Machine-learning estimates, not calculations

Crystal	Functional	Remark	Work of separation W_sep [J/m²]
film of Ca4Al6O13 (100) on GaSb (100)	ML-predicted r2SCAN+rVV10	-	0.74
film of Na (110) on WN (0001)	ML-predicted r2SCAN+rVV10	-	2.86
Pm-3m ScPd3(111) on P-3m1 MgAl2C2(0001)	ML-predicted r2SCAN+rVV10	this method failed a lab check: work of separation	2.29
film of FeAs2 (010) on MgSiAs2 (100)	ML-predicted r2SCAN+rVV10	-	1.29
film of ThGe (100) on LaS (100)	ML-predicted r2SCAN+rVV10	-	2.04
film of NbIr3 (100) on BeO (10-10)	ML-predicted r2SCAN+rVV10	this method failed a lab check: work of separation	1.57
film of Cu2ZnGeTe4 (100) on cubic CuI (100)	ML-predicted r2SCAN+rVV10	-	0.54
Pm-3m HoMg(100) on P63/mmc Ti2InN(0001)	ML-predicted r2SCAN+rVV10	-	3.08
film of Ag2SeO4 (001) on BaCO3 (100)	ML-predicted r2SCAN+rVV10	-	0.72
film of NbRu (101) on V (111)	ML-predicted r2SCAN+rVV10	-	4.74
P63/mmc Co(0001) on Pnnm CuSe2(101)	ML-predicted r2SCAN+rVV10	-	2.35
film of SmRh (110) on Cs (100)	ML-predicted r2SCAN+rVV10	-	0.68
film of W2B (101) on Ir (110)	ML-predicted r2SCAN+rVV10	-	7.25
Pbcn Mo2C(111) on I4/mmm SrGa4(101)	ML-predicted r2SCAN+rVV10	-	3.13
film of Hf3Ge (110) on hexagonal GaN (11-20)	ML-predicted r2SCAN+rVV10	this method failed a lab check: work of separation	3.85
film of Cs (110) on BaZrO3 (110)	ML-predicted r2SCAN+rVV10	this method failed a lab check: work of separation	0.44
film of Sn (101) on HoTl (111)	ML-predicted r2SCAN+rVV10	-	1.91
film of Pd3S (001) on HfRu (110)	ML-predicted r2SCAN+rVV10	-	3.41
Pm-3m MgAg(111) on F-43m ZnSe(100)	ML-predicted r2SCAN+rVV10	this method failed a lab check: work of separation	1.19
film of tetragonal MoO2 (001) on AcOBr (001)	ML-predicted r2SCAN+rVV10	this method failed a lab check: work of separation	0.35
film of BaMoO3 (111) on Ag (100)	ML-predicted r2SCAN+rVV10	-	2.04
film of NbAs (001) on Nb2GaC (0001)	ML-predicted r2SCAN+rVV10	-	4.57
Pt3Sn (111)/CoSi2 (111) interface	ML-predicted r2SCAN+rVV10	this method has passed no lab check, and failed one on pairs that react	3.25
film of HoN (100) on ZnTe (110)	ML-predicted r2SCAN+rVV10	-	0.48